Nb₂ScB₄ (#71)
functional: ML-DFT (r2SCAN)
shear modulus: 207 GPa

ReSnCl₆ (#147)
functional: ML-r2SCAN+rVV10
hole mass: 3.4 m_e